Approximate values: calculated results with some random noise added.

With exchange and correlation described by approximate r²SCAN, the segregation energy per defect for a (20-21) GB in Ru with S occupying interstitial site 1 and O substituting for Ru at the expanded site is -1.84 eV.
Turning to a defect pair of a silicon atom occupying a hafnium lattice site and a scandium atom occupying a hafnium lattice site in ordered Hf<sub>0.5</sub>Zr<sub>0.5</sub>O<sub>2</sub> (No. 7, atomically ordered alloy), the approximate HSE transition level above valence band (0/-1) amounts to about 1.3 eV.
For the electron barrier from the first layer into the second of ZnSe<sub>0.8125</sub>Te<sub>0.1875</sub>/Zn<sub>0.75</sub>Mg<sub>0.25</sub>Se on GaAs(001), approximate HSE06 with spin–orbit coupling yields -0.17 eV.
Within approximate r2SCAN (VASP, on a learned potential's structure, cutoff ev: 450, mesh ang: 32, semicore: True), the segregation energy per defect for a (10-11) grain boundary in Ru with C in hole 1 comes to about -0.57 eV.
The transition level below conduction band (-2/-3) for a defect pair of an yttrium atom occupying a zirconium lattice site and a carbon atom occupying an oxygen lattice site in ordered Hf<sub>0.5</sub>Zr<sub>0.5</sub>O<sub>2</sub> (No. 7, atomically ordered alloy), according to approximate HSE, is 2.57 eV.
The segregation energy at the deepest site obtained with approximate r²SCAN for H in the Ti matrix (T = 750 K) is -0.19 eV.
The approximate r2SCAN+rVV10 with HSE06 band edges prediction for the conduction offset (film less substrate) of the perovskite gadolinium scandate (100)/pyrochlore lanthanum zirconate (110) heterointerface (remark: 4f levels left out) is about 0.77 eV.
We report the approximate r²SCAN free energy of segregation to grain boundaries for Tc in the Ag matrix (T = 550 K) as about -0.05 eV.
The approximate r2SCAN (VASP, relaxed, k points: 3) prediction for the segregation energy from the bulk of boron substituted for silicon at site 5 (next to 1 Ti and 4 Si) in atomic layer 1 of wide sample 6 of an amorphous Ti<sub>0.50</sub>Si<sub>0.50</sub> contact on silicon is about -0.59 eV.
The approximate r²SCAN functional places the segregation energy (from the interior of In0.5Al0.5As) for substitutional Mg on the Al, Ga or In site at the In<sub>0.5</sub>Al<sub>0.5</sub>As/In<sub>0.5</sub>Ga<sub>0.5</sub>As(001) heterointerface (sheet concentration of 0.72×10¹⁴ atoms/cm²) at about -0.12 eV.
At the approximate HSE level, the binding energy (positive if they attract) (between neutral defects) for Mg on Zn's site next to a vacancy of In in InGaZnO4 (P2/m, an ordered alloy) (remark: the host may rearrange around Mg_Zn–v_In(0); Mg_Zn–v_In can rearrange into a lower defect; the host may rearrange around v_In(0)) is -0.51 eV.
Approximate r2SCAN+rVV10 with HSE06 band edges hole barrier from the lower sheet into the upper for SnSe2 on TeO2 (remark: this method failed a lab check: barrier for holes): -0.4 eV.
With the approximate r2SCAN+rVV10 with HSE06 band edges functional, the conduction offset (film less substrate) for P63mc CdS(0001)A on P-3m1 Ge2As2Te5(0001) works out to 1.55 eV.
The predicted binding energy (positive if they attract) (Ga_Mg(-1) + v_Mg(-2) → Ga_Mg–v_Mg(-3)) for Ga on Mg's site next to a vacancy of Mg in MgO (Fm-3m), using approximate r²SCAN, is -0.66 eV.
The short answer is that the approximate r²SCAN upper bound on the migration barrier (in all three dimensions) for Ni migration by the interstitial mechanism in HfSiO4 (I41/amd, zircon-type, charge +2, unpaired electrons: 2) is about 2.5 eV.
Here the hole barrier from the lower sheet into the upper for PtS2 on Mo0.5W0.5Te2 (remark: this method failed a lab check: barrier for holes) is given by approximate r2SCAN+rVV10 with HSE06 band edges as about 1.5 eV.
For a defect pair of tin on a lattice site and carbon on a lattice site in germanium (Ge), the approximate r²SCAN lowest energy found relative to the nearest pair (charge 0, 5.68 Å apart) is 0.54 eV.
If you need the free energy of segregation to grain boundaries for Na in the Mo matrix (T = 550 K), approximate r²SCAN gives about -1.14 eV.
